1. bilayer MoCu2Sb4: ML-r2SCAN+rVV10 (remark: this method failed a lab check) work of separation 0.419 J/m²
2. CdC4N2H4Cl2 homobilayer: ML-r2SCAN+rVV10 (remark: this method failed a lab check) work of separation 0.323 J/m²
3. bilayer NaSnPO3F(OH): ML-r2SCAN+rVV10 (remark: this method failed a lab check) work of separation 0.565 J/m²
4. bilayer ThSe2 (space group 160): ML-r2SCAN+rVV10 (remark: this method failed a lab check) work of separation 0.309 J/m²
5. ScAs2 homobilayer: ML-r2SCAN+rVV10 (remark: this method failed a lab check) work of separation 0.404 J/m²
6. bilayer Ti2AsTe2: ML-r2SCAN+rVV10 (remark: this method failed a lab check) work of separation 0.371 J/m²
7. LuHCl homobilayer: ML-r2SCAN+rVV10 (remark: this method failed a lab check) work of separation 0.236 J/m²
8. bilayer ThSe2Br2: ML-r2SCAN+rVV10 (remark: this method failed a lab check) work of separation 0.217 J/m²